Pd₆Ir₇Hg₁₆ (Fm3̄m, No. 225) was studied in ML-r²SCAN, where its Debye velocity equals 1.47 km s⁻¹.